Gd3BiO4I4 [Amm2] was studied in ML-r2SCAN+rVV10, where its minimum lattice thermal conductivity equals 0.445 W/(m K).
Within ML-r2SCAN, ScFeCO [P63mc] is found to have an electronic polarisability of 8.3 Å³ per formula unit.
the zirconium copper gold selenide ZrCuAuSe3 [C2/m] was studied in ML-PBEsol, where its net magnetic moment equals 0.000 μB/atom.
Within ML-r2SCAN, Ho3TiBS3 [C2] is found to have a hydrostatic bulk modulus of 99 GPa.